A fitted model's guesses for real and hypothetical materials (not calculations).

Calculations on Ni(001)/BaWO₄(101) with ML-r²SCAN+rVV10 with HSE06 band edges yield an n-SBH of 2.21 eV.